Estimates for ideal, clean interfaces

- film of Ni3Si (100) [Pm-3m] on TaSi2 (0001) [P6_422]: ML-predicted r2SCAN+rVV10 work of interfacial separation 5.57 J/m2
- film of Ti5Te4 (100) [I4/m] on TaTe2 (20-1) [C2/m]: ML-predicted r2SCAN+rVV10 work of interfacial separation 0.38 J/m2
- film of Hf (10-10) [P6_3/mmc] on Ag2BaSnS4 (100) [I222]: ML-predicted r2SCAN+rVV10 (remark: this method failed a lab check: work of separation) work of interfacial separation 2.7 J/m2
- film of SrZrO3 (101) [Pnma] on Ca3WO6 (001) [P2_1/c]: ML-predicted r2SCAN+rVV10 work of interfacial separation 2.79 J/m2
- Ca (111) deposited on Nb-terminated NbB2 (0001): ML-predicted r2SCAN+rVV10 (remark: this method has passed no lab check, and failed one on pairs that react) work of separation (WoS) 2.15 J/m2
- P-3m1 MgBe2N2(0001) on C2/m MgV2O6(10-1): ML-predicted r2SCAN+rVV10 work of interfacial separation 0.74 J/m2
- film of V2C (110) [Pbcn] on PdCoO2 (0001) [R-3m]: ML-predicted r2SCAN+rVV10 work of interfacial separation 5.73 J/m2
- film of Re (10-10) [P6_3/mmc] on BaTiO3 (010) [Amm2]: ML-predicted r2SCAN+rVV10 (remark: this method failed a lab check: work of separation) work of interfacial separation 1.52 J/m2
- film of Ir2Si (010) [Pnma] on Ti6Ge5 (010) [Ibam]: ML-predicted r2SCAN+rVV10 work of interfacial separation 3.87 J/m2
- film of Ti3Al (10-10) [P6_3/mmc] on PtF4 (110) [Fdd2]: ML-predicted r2SCAN+rVV10 (remark: this method failed a lab check: work of separation) work of interfacial separation 7.01 J/m2
- V(110) on ZnAl2O4(001) (spinel structure): ML-predicted r2SCAN+rVV10 (remark: this method failed a lab check: a work of adhesion's change between two substrates) work of separation (WoS) 1.81 J/m2
- film of La2SiO5 (100) [P2_1/c] on Nb2O5 (111) [C2/c]: ML-predicted r2SCAN+rVV10 work of interfacial separation 1.51 J/m2
- film of BaPbO3 (121) [Imma] on BaZrO3 (110) [Pm-3m]: ML-predicted r2SCAN+rVV10 work of interfacial separation 2.75 J/m2
- film of SrNb4O6 (001) [P4/mmm] on K3P (0001) [P6_3/mmc]: ML-predicted r2SCAN+rVV10 (remark: this method failed a lab check: work of separation) work of interfacial separation 0.57 J/m2
- film of TaNi2 (001) [I4/mmm] on Ta3B2 (110) [P4/mbm]: ML-predicted r2SCAN+rVV10 work of interfacial separation 5.02 J/m2
- film of Ga (001) [Cmce] on Ba3SnO (111) [Pm-3m]: ML-predicted r2SCAN+rVV10 work of interfacial separation 1.72 J/m2
- film of BaAg5 (10-10) [P6/mmm] on BaSiO3 (001) [P2_12_12_1]: ML-predicted r2SCAN+rVV10 (remark: this method failed a lab check: work of separation) work of interfacial separation 0.99 J/m2
- film of Cu (100) [Fm-3m] on PtGe2 (110) [Pnnm]: ML-predicted r2SCAN+rVV10 work of interfacial separation 2.23 J/m2
- film of Nb3Ge (100) [Pm-3n] on Cd (0001) [P6_3/mmc]: ML-predicted r2SCAN+rVV10 work of interfacial separation 2.15 J/m2
- film of Ta2C (10-10) [P-3m1] on TlErS2 (0001) [R-3m]: ML-predicted r2SCAN+rVV10 (remark: this method failed a lab check: work of separation) work of interfacial separation 1.74 J/m2
- film of NbIr (101) [P4/mmm] on Pt (110) [Fm-3m]: ML-predicted r2SCAN+rVV10 work of interfacial separation 4.78 J/m2
- film of PdCoO2 (01-15) [R-3m] on Co2MnAl (100) [Fm-3m]: ML-predicted r2SCAN+rVV10 work of interfacial separation 3.95 J/m2
- film of Nb5Te4 (110) [I4/m] on Bi4Se3 (0001) [R-3m]: ML-predicted r2SCAN+rVV10 work of interfacial separation 0.39 J/m2
- film of Y2C3 (100) [I-43d] on Sr2In2O5 (100) [Ima2]: ML-predicted r2SCAN+rVV10 (remark: this method failed a lab check: work of separation) work of interfacial separation 3.48 J/m2
- film of Cu3Au (111) [Pm-3m] on Ca (111) [Fm-3m]: ML-predicted r2SCAN+rVV10 work of interfacial separation 2.34 J/m2
- film of CaTi2O4 (001) [Cmcm] on NaCl (110) [Fm-3m]: ML-predicted r2SCAN+rVV10 (remark: this method failed a lab check: work of separation) work of interfacial separation 0.59 J/m2
- film of Cr3C2 (101) [Pnma] on TiCoSb (110) [F-43m]: ML-predicted r2SCAN+rVV10 (remark: this method failed a lab check: work of separation) work of interfacial separation 3.32 J/m2
- P213 CoSi(110) on Fd-3m ZnRh2O4(110): ML-predicted r2SCAN+rVV10 (remark: this method failed a lab check: work of separation) work of interfacial separation 3.15 J/m2
- film of NdSe (100) [Fm-3m] on RbSmO2 (10-11) [R-3m]: ML-predicted r2SCAN+rVV10 (remark: this method failed a lab check: work of separation) work of interfacial separation 0.68 J/m2
- film of Th (111) [Fm-3m] on Li2AgSb (110) [F-43m]: ML-predicted r2SCAN+rVV10 (remark: this method failed a lab check: work of separation) work of interfacial separation 1.63 J/m2
- Cmcm TaB(010) on P-3m1 Ni2In3(0001): ML-predicted r2SCAN+rVV10 work of interfacial separation 3.55 J/m2
- film of WS2 (0001) [P6_3/mmc] on WO3 (001) [P4/nmm]: ML-predicted r2SCAN+rVV10 work of interfacial separation 0.22 J/m2